Machine-learning estimates, not calculations

ML-predicted r2SCAN+rVV10 predicts that I4/mmm VNi3(112) on Fm-3m Na2Se(111) (remark: this method failed a lab check: work of separation) has an ideal work of separation of 0.87 J/m2. ML-predicted r2SCAN+rVV10 predicts that Fm-3m Pb(100) on P-3m1 La2O2S(01-11) (remark: this method failed a lab check: work of separation) has an ideal work of separation of 0.46 J/m2. ML-predicted r2SCAN+rVV10 predicts that SrMg(111) on TiGe<sub>2</sub>(010) has an ideal work of separation of 1.72 J/m2. ML-predicted r2SCAN+rVV10 predicts that Hf<sub>3</sub>Ge(100) on cubic ZnS(110) (remark: this method failed a lab check: work of separation) has an ideal work of separation of 2.31 J/m2. ML-predicted r2SCAN+rVV10 predicts that VRh<sub>3</sub>(100) on ferroelectric orthorhombic ZrO<sub>2</sub>(100) (remark: this method failed a lab check: work of separation) has an ideal work of separation of 2.83 J/m2. ML-predicted r2SCAN+rVV10 gives YbPd(110) on W<sub>2</sub>C(010) an ideal work of separation of 3.08 J/m2. ML-predicted r2SCAN+rVV10 gives AlNbO<sub>4</sub>(001) on CaAgAs(10-10) an ideal work of separation of 0.97 J/m2. ML-predicted r2SCAN+rVV10 gives Ni<sub>3</sub>Sn<sub>4</sub>(20-1) on Y<sub>2</sub>Ti<sub>2</sub>O<sub>7</sub>(110) (remark: this method failed a lab check: work of separation) an ideal work of separation of 0.73 J/m2. ML-predicted r2SCAN+rVV10 predicts that Zn(0001) on a LaAlO<sub>3</sub>(10−10) (rhombohedral perovskite structure) substrate (remark: this method failed a lab check: a work of adhesion's change between two substrates) has an ideal work of separation of 0.67 J/m2. ML-predicted r2SCAN+rVV10 predicts that Pm-3m YbIn(111) on C2/c CaAl4O7(100) (remark: this method failed a lab check: work of separation) has an ideal work of separation of 1.36 J/m2. ML-predicted r2SCAN+rVV10 gives NiGe(011) on BeO(10-10) (remark: this method failed a lab check: work of separation) an ideal work of separation of 0.56 J/m2. ML-predicted r2SCAN+rVV10 gives Fm-3m KI(100) on Ia-3 Sc2O3(100) an ideal work of separation of 0.73 J/m2.